# Values estimated by a neural network for materials that may not exist (not simulated directly)

Co₆InGa₆ (Immm, #71) was studied in ML-r2SCAN meta-GGA, where its ωp equals 3.1 eV. silver containing dissolved zirconium at 650 kelvin was studied in ML-r2SCAN meta-GGA, where its free energy of solute segregation to grain boundaries equals -0.1 eV.